RbKTiO3(310) surface in C2/c, from the bulk band edges by ML-hybrid DFT (HSE06) -> ionization potential 5.9 eV
BaW2SO9(001) surface in P21, from the bulk band edges by ML-hybrid DFT (HSE06) -> ionization potential 8.5 eV
KZn2(HPO4)(PO4) in P-1, (010) facet, from the bulk band edges by ML-hybrid DFT (HSE06) -> ionization potential 7.6 eV
LiGdSe2(02-21) surface in R-3m, from the bulk band edges by ML-r²SCAN+rVV10 -> ionization potential 5.3 eV
Ba5Au2O8(001) surface in I4/mmm, from the bulk band edges by ML-hybrid DFT (HSE06) -> ionization potential 3.8 eV
TlGdS2 in R-3m, (0001) surface, from the bulk band edges by ML-hybrid DFT (HSE06) -> ionization potential 4.2 eV
CsSr4YAs4(10-1) surface in P21/m, from the bulk band edges by ML-r²SCAN+rVV10 -> ionization potential 2.9 eV
nickel pyrovanadate(001) surface in C2/c, from the bulk band edges by ML-hybrid DFT (HSE06) -> ionization potential 7.8 eV
NiSn3F9(010) surface in Cc, from the bulk band edges by ML-hybrid DFT (HSE06) -> ionization potential 6.8 eV
Rb2U2O7 in C2/m, (20-1) surface, from the bulk band edges by ML-DFT (r2SCAN) -> ionization potential 5.3 eV
stannite copper cadmium germanium sulfide(102) surface, from the bulk band edges by ML-hybrid DFT (HSE06) -> ionization potential 6.0 eV
CrCoO4(20-1) surface in C2/m, from the bulk band edges by ML-hybrid DFT (HSE06) -> ionization potential 8.6 eV